monolayer SnSe2 on Zr(0001)
functional: ML-r2SCAN+rVV10
unrelaxed W_sep: 7.11 J/m^2